ML-r²SCAN+rVV10 with HSE06 band edges predicts that the tin(101)/ML phosphorene junction (remark: this method failed a lab check) has a φ_Bn of 0.46 eV.
ML-r²SCAN+rVV10 with HSE06 band edges gives the zirconium carbide (100)/ML tin diselenide junction (remark: this method failed a lab check) a φ_Bn of 0.02 eV.
ML-r²SCAN+rVV10 with HSE06 band edges predicts that the lead(110)/ML WSi2N4 junction (remark: this method failed a lab check) has a φ_Bn of 0.63 eV.
ML-r²SCAN+rVV10 with HSE06 band edges gives the nickel monoaluminide (110)/ML arsenene junction (remark: this method failed a lab check) a φ_Bn of 0.66 eV.
ML-r²SCAN+rVV10 with HSE06 band edges gives the gallium(010)/ML platinum diselenide junction (remark: this method failed a lab check) a φ_Bn of 0.89 eV.
ML-r²SCAN+rVV10 with HSE06 band edges gives monolayer WSSe (S side down) on Au(100) (remark: this method failed a lab check) a φ_Bn of 0.66 eV.
ML-r²SCAN+rVV10 with HSE06 band edges predicts that the niobium nitride (100)/ML bismuth selenide junction (remark: this method failed a lab check) has a φ_Bn of -0.86 eV.
ML-r²SCAN+rVV10 with HSE06 band edges predicts that the titanium ditelluride/ML bismuth selenide junction (remark: this method failed a lab check) has a φ_Bn of -0.37 eV.
ML-r²SCAN+rVV10 with HSE06 band edges gives the palladium ditelluride/ML zirconium disulfide junction (remark: this method failed a lab check) a φ_Bn of 0.30 eV.
ML-r²SCAN+rVV10 with HSE06 band edges gives the magnesium(0001)/ML bismuth oxychloride junction (remark: this method failed a lab check) a φ_Bn of -0.46 eV.
ML-r²SCAN+rVV10 with HSE06 band edges gives the niobium(110)/ML zirconium diselenide junction (remark: this method failed a lab check) a φ_Bn of 0.35 eV.
ML-r²SCAN+rVV10 with HSE06 band edges gives the nickel monoaluminide (110)/ML hafnium disulfide junction (remark: this method failed a lab check) a φ_Bn of 0.31 eV.